# ML estimates for real and hypothetical materials

With ML-r²SCAN, we obtain for CuHfPdZr (Amm2) a plasma frequency of 3.11 eV.
With ML-r²SCAN, we obtain for GaPd$_{3}$Sb (P2) a plasma frequency of 3.80 eV.
Calculations on Hf$_{4}$Ru$_{5}$V (P4/mmm) with ML-r²SCAN yield a plasma frequency of 3.39 eV.
Calculations on Al$_{2}$Rh$_{4}$Si$_{2}$Ti$_{3}$Zn$_{3}$ (P4mm) with ML-r²SCAN yield a plasma frequency of 2.46 eV.
Calculations on La2Zn3Co4PtN6 (C2/m) with ML-r²SCAN yield a plasma frequency of 1.54 eV.
Calculations on AlNi$_{14}$Zn (Amm2) with ML-r²SCAN yield a plasma frequency of 4.69 eV.
With ML-r²SCAN, we obtain for Co$_{3}$Mg$_{3}$Os$_{3}$Sc$_{4}$Te$_{3}$ (I23) a plasma frequency of 1.39 eV.
With ML-r²SCAN, we obtain for Mg2RhSn2 (C2/m) a plasma frequency of 4.60 eV.
Calculations on La$_{3}$O$_{7}$Pt (Cmcm) with ML-r²SCAN yield a plasma frequency of 0.87 eV.
Calculations on As$_{12}$CaFe$_{4}$ skutterudite with ML-r²SCAN yield a plasma frequency of 1.30 eV.
With ML-r²SCAN, we obtain for As$_{2}$NNi$_{2}$Si (I-42d) a plasma frequency of 3.18 eV.
With ML-r²SCAN, we obtain for Ti3Zn6InCu3 (P-3c1) a plasma frequency of 3.06 eV.
With ML-r2SCAN+rVV10, we obtain for SrIr₂SnBi (P2₁/m) a plasma frequency of 3.38 eV.
With ML-r²SCAN, we obtain for Fe$_{9}$H$_{4}$I$_{2}$Mo$_{3}$ (I-4m2) a plasma energy in r2SCAN of 2.09 eV.
Calculations on CIr$_{2}$Ni$_{9}$O$_{10}$ (P-4m2) with ML-r²SCAN yield a plasma frequency of 1.80 eV.
Calculations on CrRu (Cmmm) with ML-r²SCAN yield a plasma frequency of 3.56 eV.
Calculations on Bi$_{2}$C$_{4}$Ta$_{3}$Zr$_{2}$ (P-3m1) with ML-r²SCAN yield a plasma energy in r2SCAN of 4.21 eV.
Calculations on S$_{4}$Sn$_{5}$ (I-42m) with ML-r²SCAN yield a plasma frequency of 2.10 eV.
With ML-r²SCAN, we obtain for TiTa3Nb6 (P21/m) a plasma frequency of 4.41 eV.
With ML-r²SCAN, we obtain for AuSc$_{6}$Zn (P4/mmm) a plasma frequency of 2.16 eV.
Calculations on Ni2AgPd6Au3 (P2) with ML-r²SCAN yield a plasma frequency of 4.43 eV.
With ML-r²SCAN, we obtain for N$_{6}$NbTa$_{2}$Zr$_{3}$ (P6$_{3}$/mmc) a plasma frequency of 3.41 eV.
Calculations on Bi$_{2}$IrLi (Fm-3m) with ML-r²SCAN yield a plasma frequency of 5.53 eV.
With ML-r2SCAN, from the Fermi surface, we obtain for C$_{4}$HfTa$_{3}$ (Pm-3m) a mean plasma frequency of 7.48 eV.
With ML-r²SCAN, we obtain for Sr2Mg3Pd2As (Cm) a plasma frequency of 3.16 eV.
Calculations on In$_{3}$Zr$_{5}$ (Cmmm) with ML-r²SCAN yield a plasma frequency of 2.80 eV.
Calculations on Ag$_{3}$RuY$_{4}$ (P4/mmm) with ML-r²SCAN yield a plasma frequency of 4.54 eV.
Calculations on B$_{4}$Ca$_{2}$CoRh$_{2}$Ti$_{2}$ (Fmmm) with ML-r²SCAN yield a plasma frequency of 2.73 eV.
Calculations on MoP2Rh2W3 (P2221) with ML-r²SCAN yield a plasma frequency of 3.02 eV.
Calculations on Mn$_{5}$NbTi$_{4}$ (P4/mmm) with ML-r²SCAN yield a plasma frequency of 4.35 eV.
Calculations on CaPd$_{3}$Sb$_{4}$Sr$_{2}$ (P-4m2) with ML-r2SCAN+rVV10 yield a plasma frequency of 3.24 eV.
Calculations on CaLa$_{2}$Mg (I4/mmm) with ML-r²SCAN yield a plasma frequency of 2.39 eV.